compound	space group	theory	energy of formation [eV/atom]
Mg2Pd3P2	C2/m	ML-r²SCAN	-0.62
IrP	Pmma	ML-r²SCAN	-0.44
CaSnCl4	I-4m2	ML-r2SCAN+rVV10	-1.93
Ba3Ra9Sn4O20	I4mm	ML-r²SCAN	-2.53
NiPd12Pt12Cu7	P4/mmm	ML-r²SCAN	-0.09
Ta2TeS2	P21/c	ML-optB88-vdW	-0.87
Ba26Sr(O2)27	I4/mmm	ML-r²SCAN	-2.08
Mg7SnSi4O16	P-1	ML-r2SCAN+U	-2.95
Ta11Re6B2O	P4/mbm	ML-r²SCAN	-0.64
AuSc3Se3	I4/mmm	ML-r2SCAN+rVV10	-1.55
KAgRhF6	P312	ML-r²SCAN	-1.97
C10H12Re2N10O2	P21/c	ML-r2SCAN+rVV10	-0.07